Estimates for ideal, clean interfaces

ML-predicted r²SCAN+rVV10 run on Cu (001)/TiAl-ended Ti3AlC (001) stack (remark: this method has passed no lab check, and failed one on pairs that react) finished: separation work = 3.07 J/m^2
ML-predicted r²SCAN+rVV10 run on Pnma ZrGe(001) on P-62m CaAgP(0001) (remark: this method failed a lab check: work of separation) finished: ideal work of separation (W_sep) = 1.39 J/m^2